Estimates from a network trained on simulations for materials that may not exist (not simulated directly):

Q: What does ML-r2SCAN meta-GGA give for the interchange of one Nb atom and one Si atom in orthorhombic NbSi in Pnma, No. 62 (charge: 0)?
A: The energy to exchange two nearby atoms is 4.15 eV.

Q: What does ML-r2SCAN meta-GGA give for Li4MgGe in P-3m1?
A: The resistivity at 300 K is 19.9 μΩ cm.

Q: What does ML-r2SCAN meta-GGA give for the interchange of one Ni atom and one Ba atom in hexagonal BaNi5 in P6/mmm, No. 191 (charge: 0)?
A: The energy to exchange two nearby atoms is 4.22 eV.

Q: What does ML-r2SCAN+rVV10 give for monolayer SnO on VS2?
A: The unrelaxed work of separation is 0.26 J/m².

Q: What does ML-r2SCAN+U give for Sr2Be2CoPdO6 in Pm?
A: The shear modulus is 54 GPa.

Task: estimate the ML-r2SCAN meta-GGA result for the RhHf–amorphous ZrO2 interface (remark: a learned potential made the glass; this method failed a lab check).
Answer: effective work function 3.82 eV

Q: What does ML-r2SCAN+rVV10 with HSE06 band edges give for Fm-3m Pd(100) on P-3m1 CaMg2As2(0001) (remark: this method failed a lab check)?
A: The electron barrier is 0.92 eV.

Q: What does ML-r2SCAN+rVV10 give for orthorhombic Sr2ZnZrSe5 in Cmc2_1, No. 36?
A: The mean electron mass is 0.53 electron masses.

Q: What does ML-r2SCAN meta-GGA give for orthorhombic La5CoZn2 in Pbam, No. 55?
A: The resistivity at 300 K is 216 μΩ cm.

Task: estimate the ML-r2SCAN meta-GGA result for tetragonal K2TaPN4 in I-4, No. 82.
Answer: mean electron mass 1.06 electron masses

Q: What does ML-r2SCAN meta-GGA give for tetragonal KNaEuTaO5 in P4/nmm, No. 129 (evaluated at temperature T = 300 K)?
A: The isotopically pure lattice thermal conductivity is 2.98 W/(m K).

Task: estimate the ML-r2SCAN with HSE06 band edges result for IrSn on a β-Ga2O3(-201) substrate (remark: this method failed a lab check).
Answer: electron barrier 0.69 eV

Q: What does ML-r2SCAN+rVV10 with HSE06 band edges give for a hexagonal Si3N4(10-10)/tetragonal La2O2Te(101) heterostructure?
A: The valence offset (film less substrate) is -1.48 eV.

Task: estimate the ML-HSE06+SOC result for an InAsP (43.75% P)/InGaAs (62.5% In) heterostructure on a (001) InAs substrate (remark: this method failed a lab check).
Answer: hole barrier from the first layer into the second -0.23 eV

Task: estimate the ML-r2SCAN+rVV10 with HSE06 band edges result for the point defect N_P in monoclinic MnSiP5 in Cm, No. 8 (Δμ at the growth limit of lowest defect ΔH_f) (remark: further charges may be stable).
Answer: formation energy with Fermi level in mid gap 2.21 eV

Task: estimate the ML model of a dielectric-dependent hybrid+SOC result for a CaSnO3/Sr0.5Pb0.5TiO3 heterostructure on a (001) BaZr0.25Ti0.75O3 substrate (remark: this method failed a lab check).
Answer: electron barrier from the first layer into the second -0.27 eV